Estimates, from a fitted model

ML-estimated Vickers hardness [GPa]:
ZrRu3N, 11
MnTeNiAu, 1.8
Li3Ag4Ge4, 3.2
Pm-3m NdBr6, 0.59
Zn0.83Cd0.17O, 4.4
Ga12Se, 2.4
Nb0.33Ta0.67C, 17
CeAl8Pd4, 9
MgCo3, 2.7
Pt3.67Rh0.33, 0.9
Rh0.3Ir0.7, 1.7
Mn9W2Ni8, 4.8
Cmcm Eu3Si5, 4.8
Ta13Ge6B3, 15
YbCrB4, 21
Sc4Cr0.3Zr2.7O12, 12